Estimates from a network trained on simulations

We ran ML-r2SCAN+rVV10 on monoclinic Be10LaCa11As9Se9 [Cm, monoclinic] and found that its elastic modulus is 105 GPa. When orthorhombic Sc18Mg13Ge8 [Cmm2, orthorhombic] is calculated with ML-r2SCAN meta-GGA, the specific heat at constant volume at 298 K is 0.528 kJ/(kg K). We ran ML-r2SCAN meta-GGA on monoclinic Fe2Hf4AsP [Pm, monoclinic] and found that its wavelength of the reflectance dip is 479 nm. We ran ML-r2SCAN meta-GGA on tetragonal Rh4Co6TiZr9 [P4/mmm, tetragonal] and found that its imaginary part of the interband dielectric function at 0.5 eV is 65. When monoclinic K2ZnPO5H [P2_1/c, monoclinic] is calculated with ML-r2SCAN + SOC, the valence-band spin-splitting coefficient α is 0.0000 eV Å. When orthorhombic Ir3NiLa2Ge4 [Cmmm, orthorhombic] is calculated with ML-r2SCAN meta-GGA, the reflectance at 633 nm is 51.6 %. When trigonal AlYGeTe [P-3m1, trigonal] is calculated with ML-r2SCAN+rVV10, the ω_p,max is 1.41 eV. When orthorhombic Al2WHf [Immm, orthorhombic] is calculated with ML-r2SCAN meta-GGA, the wavelength of the reflectance dip is 499 nm. When monoclinic Ge15AsB16 [Cm, monoclinic] is calculated with ML-r2SCAN meta-GGA, the elastic modulus is 254 GPa. When trigonal terbium oxyselenide [P-3m1, trigonal] is calculated with ML-r2SCAN meta-GGA, the m*_h,∥c is 5.6 m_e. We ran ML-r2SCAN+rVV10 and r2SCAN on triclinic Zn3Cs2Ge2S8 [P-1, triclinic] and found that its highest polar LO phonon frequency is 427 cm^-1. When tetragonal Fr2GeCl4F2 [I4/mmm, tetragonal] is calculated with ML-r2SCAN+rVV10 shifted to the HSE06 gap, the birefringence at 589 nm is 0.060. We ran ML-r2SCAN meta-GGA on the V(Ni)⁰ defect in trigonal Ni8MnNb3 [P3m1, trigonal] and found that its change in total supercell magnetisation on introducing a vacancy is -0.235 μ_B. We ran ML-r2SCAN meta-GGA on rhombohedral B22P3S4 [R-3m, rhombohedral] and found that its specific heat at constant volume at 298 K is 0.834 kJ/(kg K). We ran ML-r2SCAN+rVV10 on C16H26K2N4O12 [P-1] and found that its estimated V(dE_g/dV) is 0.89 eV. When orthorhombic TbTlSiS4 [P2_12_12_1, orthorhombic] is calculated with ML-r2SCAN+rVV10 and r2SCAN, the largest thin-film piezoelectric coefficient e_31,f is 0.123 C/m2. We ran ML-r2SCAN meta-GGA on orthorhombic Mo8RaBa7O24 [Imm2, orthorhombic] and found that its absolute spin polarisation at the Fermi level is 1.0 %. When C8H16O5Sn [C2/c] is calculated with ML-r2SCAN + SOC, the valence-band spin-splitting coefficient α is 0.0000 eV Å. When monoclinic Ba4BCa [P2/m, monoclinic] is calculated with ML-r2SCAN meta-GGA, the rms Fermi velocity ⟨v_F²⟩^(1/2) is 2.22 ×10⁵ m/s. When cubic TaAg3Te4 [P-43m, cubic] is calculated with ML-HSEsol, the volume is 32.4 Å3/atom. When orthorhombic CuEr2Ge6 [Amm2, orthorhombic] is calculated with ML-r2SCAN meta-GGA (remark: 4f moments left out), the net magnetic moment μ is 0.000 μB per atom. We ran ML-r2SCAN+rVV10 on B-terminated VB2(0001) covered by RuAl(110) (remark: this method failed a lab check) and found that its effective work of adhesion min(W_sep, 2γ_metal) is 4.58 J m-2. We ran ML-r2SCAN+rVV10 on C13H17SbO2Se [P-1] and found that its density-of-states mass m_d* for holes is 8.2 m_e. We ran ML-r2SCAN+rVV10 on Ca3InAsTe3 [Pm-3m] and found that its net magnetic moment μ is 0.000 μB per atom. We ran ML-r2SCAN meta-GGA on Y2Ga3Si [Cm] and found that its imaginary part of the interband dielectric function at 1.25 eV is 25.7. When orthorhombic YSr2GeO5 [Cmc2_1, orthorhombic] is calculated with ML-r2SCAN+rVV10, the ω_p,min is 0.04 eV. We ran ML-r2SCAN meta-GGA on orthorhombic Sc2Fe3 [Cmmm, orthorhombic] and found that its mass per unit volume is 5.30 g/cc. When Si4B4O7N4H2 [C2] is calculated with ML-r2SCAN + SOC, the conduction band spin splitting parameter α_c is 0.0355 eV Å. We ran ML-r2SCAN meta-GGA on trigonal Ga4La3Ge6 [P-3m1, trigonal] and found that its ρλ figure of merit along the worst transport axis is 92 ×10⁻¹⁶ Ω m². We ran ML-r2SCAN+rVV10 on KBr(110) covered by CuZn(110) (remark: this method failed a lab check) and found that its equilibrium contact angle is 141 degrees. We ran ML-r2SCAN meta-GGA on K4BaV6O18 [R3c] (at 300 K) and found that its lattice part of the thermal conductivity along c is 0.63 W/(m·K). We ran ML-r2SCAN+rVV10 on monoclinic Y6GeSb2S3 [C2/m, monoclinic] (remark: probably metallic, and in good metals electrons carry most of the heat) and found that its minimum lattice thermal conductivity is 0.754 W/(m·K).